# Surrogate-model predictions for possibly hypothetical materials (not simulated directly)

| formula | symmetry | system | theory | remark | result |
|---|---|---|---|---|---|
| Sn3BaO4 | #190 | interstitial silver (Ag_{i}) | an ML model of the study of a defect (r2SCAN, against HSE06's band edges) | further charges may be stable | energy of formation of the defect with the Fermi energy at the gap centre, in the growth limit that favours it 1.53 eV |
| BiBa2AgS4 | #121 | sulfur vacancy (V_{S}), growth conditions most conducive to defect formation | ML-r2SCAN+rVV10 with HSE06 band edges | further charges may be stable | formation energy ΔEf with the Fermi level at the center of the bandgap 1.52 eV |
| Cu2InAlSeS3 | P1 | Ho on In's site | an ML model of the study of a defect (r2SCAN, against HSE06's band edges) | further charges may be stable | energy of formation of the defect with the Fermi energy at the gap centre, in the growth limit that favours it 0.89 eV |
| NbLuO4 | #15 | zirconium atom occupying a niobium lattice site (Zr_{Nb}) | an ML model of the study of a defect (r2SCAN, against HSE06's band edges, with one trapped carrier's self-interaction removed) | further charges may be stable | energy of formation of the defect with the Fermi energy at the gap centre, in the growth limit that favours it -0.37 eV |